Estimates, from a fitted model

ML-estimated lattice constant a [angstroms]:
LuAgMn4 (F-43m, cubic) is 7.2
ZnYb2S4 (Fd-3m, cubic) is 11.0
Co5SiGe (P4/mmm, tetragonal) is 3.95
K2GdTa5O15 (P4/mbm) is 7.9
YClI (P4/nmm, tetragonal) is 4.08
SrOs4B12 (Im-3) is 6.17